At the ML-r2SCAN+rVV10 shifted to the HSE06 gap level, Ba1 Br1 I1 O2 Pb2 (space group Cm) shows a Δn at 589 nm of 0.110.

At the ML-r2SCAN+rVV10 shifted to the HSE06 gap level, C6H10NO5P (space group P-1) shows a Δn at 589 nm of 0.26.

At the ML-r2SCAN shifted to the HSE06 gap level, Pa2Sn4O9 (space group P1) shows a Δn at 589 nm of 0.164.

According to ML-r2SCAN shifted to the HSE06 gap, K1 S3 (space group Imm2) has a Δn at 589 nm of 0.66.